Approximate values: calculated results with some random noise added.

In the approximate DFT (r2SCAN) description of P in place of Ge or Si at the interface of Ge on Si(110) (1.59×10¹⁴ per cm²), the energy of segregation from the germanium interior to the interface is about -0.1 eV.
In approximate DFT (r2SCAN), the energy of segregation from the silicon interior to the interface associated with interstitial H at the Si0.5Ge0.5/Si(110) interface (impurity sheet density 0.6×10¹⁴ cm⁻²) (remark: the alloy is an ordered stand-in) is about 0.0 eV.
For the energy of segregation to the interface from within InP for Sb substituting for As or P at the In0.5Al0.5As/InP(001) interface (impurity sheet density 0.72×10¹⁴ cm⁻²), the approximate DFT (r2SCAN) value is about -0.02 eV.
Going by approximate DFT (r2SCAN), the energy of segregation from the silicon interior to the interface for an interfacial Bi_Ge or Bi_Si defect in the Si0.75Ge0.25/Si(110) heterostructure (impurity sheet density 0.6×10¹⁴ cm⁻²) (remark: the alloy is an ordered stand-in) should be 0.0 eV.
We report the approximate DFT (r2SCAN) energy of segregation from the silicon interior to the interface for Zn replacing Ge or Si at the interface between Ge and the Si(110) substrate (impurity sheet density 1.59×10¹⁴ cm⁻²) as about -0.85 eV.
For the copper interstitial at the interface between InAs and the GaSb(001) substrate (impurity sheet density 1.33×10¹⁴ cm⁻²), we find the approximate hybrid DFT (HSE06) energy of segregation to the interface from within GaSb to be about -0.18 eV.
Note that the approximate DFT (r2SCAN) energy of segregation from the silicon interior to the interface for interstitial O at the Si0.5Ge0.5/Si(111) interface (impurity sheet density 0.65×10¹⁴ cm⁻²) (remark: the alloy is an ordered stand-in) is about -0.29 eV.
The short answer is that the approximate hybrid DFT (HSE06) energy of segregation to the interface from within GaN for P in place of N at the interface of In0.25Ga0.75N on GaN(0001) (2.85×10¹⁴ per cm²) is -0.4 eV.
In this work, the energy of segregation to the interface from within GaAs for B in place of Ga or In at the interface of In0.5Ga0.5P on GaAs(001) (0.78×10¹⁴ per cm²) at the approximate DFT (r2SCAN) level is about -0.03 eV.
The energy of segregation from the germanium interior to the interface for Sn in place of Ge or Si at the interface of Si0.5Ge0.5 on Ge(001) (0.78×10¹⁴ per cm²) (remark: the alloy is an ordered stand-in), according to approximate DFT (r2SCAN), is -0.06 eV.
Result for Tl in place of Ge or Si at the interface of Si0.5Ge0.5 on Si(111) (0.65×10¹⁴ per cm²) (remark: the alloy is an ordered stand-in), approximate DFT (r2SCAN) level, energy of segregation from the silicon interior to the interface: -0.2 eV.
For Sb in place of As at the interface of AlAs on GaAs(001) (1.56×10¹⁴ per cm²), approximate DFT (r2SCAN) gives the energy of segregation to the interface from within GaAs as 0.00 eV.
We report the approximate DFT (r2SCAN) energy of segregation to the interface from within Al0.25Ga0.75As for P replacing As at the interface between Al0.25Ga0.75As and the GaAs(001) substrate (impurity sheet density 0.78×10¹⁴ cm⁻²) as about -0.03 eV.
